Crystal  Symmetry  Case  Theory  Remark  Result
S1 Sn4 Te3  Pmn2₁  -  ML-r²SCAN+rVV10  without LO-TO splitting  ω_max(Γ) 189 cm^-1
melt-quenched amorphous Ga₂O₃-SiO₂-La₂O₃ (molar ratio 79.1:18.2:2.7)  -  -  ML-r2SCAN meta-GGA  a learned potential made the glass  static relative permittivity 11
Nb1 O4 W1  Cmmm  (010) face  ML-r2SCAN meta-GGA  -  surface energy σ 0.9 J/m2
Ga2GeO5  C2/m  neutral Ga vacancy, Ga-rich  ML-r2SCAN meta-GGA  -  E_form 9.4 eV